Estimates, from a fitted model

Columns: ML-estimated Young's modulus [GPa]; ML-estimated characteristic Debye temperature [kelvin]
CsTaO3: 102 264
vanadium hafnium carbide (V₀.₉Hf₀.₁C₀.₈₈): 415 787
Ti2P8Hf9N: 239 365
TaN0.7275S0.2425: 313 370
titanium aluminum carbide (Ti₄AlC₃): 326 809
Al₁₂Y₅Mg₅Si₆Co₄: 161 494
Ti0.65Ta0.11Nb0.06V0.18C: 467 790
rhodium selenide (Rh₂Se₃): 141 302
intermetallic Ni₆Co₁₆Ta₇ (Fm3̄m): 263 377
silver iron gallium oxide (AgFe₀.₂₄Ga₀.₇₆O₂): 123 342
aluminum nickel boride (AlNiB): 218 581
intermetallic Nb₀.₅₃Mn₂.₄₇: 205 416
Mo₃Cs₂SO₁₃: 39.0 240
tantalum vanadium sulfide (Ta₀.₅₁V₀.₄₉S): 210 380
intermetallic Ta₀.₂₉₇W₀.₀₃₃Fe₀.₃₃₅Al₀.₃₃₅ (P6₃/mmc): 254 412
Si0.93Ge0.07C: 429 1064
Hf6S5: 166 305
intermetallic Al₀.₈Fe₀.₉₄₈Mn₅.₃₇₂W₀.₈₈: 225 436
HfCo4.2Fe1.8Ge4: 206 382
intermetallic ZrScV: 80 269
vanadium aluminum nitride (V₂AlN): 286 666
TiZr₀.₀₁₁₂C₀.₁₂₈₈N₀.₇₇: 448 857
hafnium cobalt tungsten carbide (HfCoWC₃): 398 513
V₃Ti₂AsC₄: 347 676